Q: What does ML-r2SCAN+U and HSE06 give for Mo$_2$V$_3$Al$_3$Ca$_8$O$_{26}$ (P23)?
A: The electronic dielectric constant is 3.75.